Machine-learning estimates, not calculations

When Pt_int, q = 0 in litharge-type SnO is calculated with surrogate HSE06, the diffusion barrier is 0.9 eV.
We ran estimated HSE06 on Mg on Ce's site next to a vacancy of O in fluorite CeO2 and found that its binding energy with the Fermi level at mid-gap is 1.17 eV.